Machine-learning estimates, not calculations

Hf1 O2 (Pca21, no. 29), Hf-site Ti neighboring Hf-site Nb / ML-estimated HSE / binding energy (positive if they attract) (Nb_Hf(-1) + Ti_Hf(-1) → Nb_Hf–Ti_Hf(-2)) -0.07 eV
β-Ga2O3 (C2/m, no. 12), Li interstitial neighboring Ga-site Mo / ML-predicted HSE (remark: shallow levels aren't counted) / transition level below conduction band (+2/+1) 1.46 eV